These calculated values have been blurred a little, so none is exact

monoclinic Ga$_2$O$_3$, H-O pair (H$_\text{i}$–O$_\text{i}$) / approximate hybrid DFT (HSE06) / transition level below conduction band (+2/+1) 4.07 eV
monoclinic HfO$_2$, Nb-Sc pair (NbHf–ScHf) / approximate hybrid DFT (HSE06) / transition level above valence band (0/-1) 4.22 eV
ZnSe (No. 216), interstitial Ge (Ge$_\text{i}$) diffusion, zinc-blende, net charge 0 / approximate hybrid DFT (HSE06) / migration barrier (in all three dimensions) 0.81 eV
BAs (No. 216), Sn–vacancy pair moving on the B sublattice, zinc-blende, doubly negative / approximate hybrid DFT (HSE06) (remark: The r2SCAN search in 216 sites also met a path whose top is at only about 3.6 eV) / migration barrier (in all three dimensions) 3.9 eV
BN (No. 216), interstitial In (In$_\text{i}$) diffusion, zinc-blende, triply positive / approximate DFT (r2SCAN) (remark: In r2SCAN a form with the displaced host atom further from the guest, or the host further rearranged, lies up to 0.3 eV below the lowest compact form) / migration barrier (in all three dimensions) 4.91 eV
θ-Al2O3 (C2/m), interstitial H next to interstitial H / approximate hybrid DFT (HSE06) / binding energy (positive if they attract) (Fermi level at the valence band's top) -0.5 eV
In2O3 (Ia-3), Cu migration by the interstitial mechanism, bixbyite, charge +1 / approximate DFT (r2SCAN) / migration barrier (in all three dimensions) 0.46 eV
zinc-blende AlAs (F-43m), O on As's site next to interstitial H / approximate hybrid DFT (HSE06) / binding energy (positive if they attract) (between neutral defects) 3.02 eV
rutile SnO$_2$, F-N pair (FO–NO) / approximate hybrid DFT (HSE06) / transition level above valence band (+1/0) 1.75 eV
wurtzite GaN (P63mc), Be on Ga's site next to Fe on Ga's site / approximate hybrid DFT (HSE06) / transition level below conduction band (0/-1) 2.23 eV
ZnS (F-43m), Ti migration by the interstitial mechanism, zinc-blende, charge +1, unpaired electrons: 3 / approximate DFT (r2SCAN) (remark: If the spin changes on the way, to 1 unpaired electrons, the barrier in r2SCAN could be as low as 1.22 eV; If the spin changes on the way, to 1 unpaired electrons, the barrier in HSE06 could be as low as 1.34 eV) / migration barrier (in all three dimensions) 1.48 eV
wurtzite AlN (No. 186), Li-Ti pair (LiAl–TiAl) / approximate hybrid DFT (HSE06) / binding energy (positive if they attract) (between neutral defects) 3.45 eV